Output of a DFT surrogate for real and hypothetical materials.

[ML-r²SCAN] Mg3Al15InSn5Pt3Au9 (space group C2/c, monoclinic): absorptance averaged over the solar spectrum in the opaque limit = 33.4 %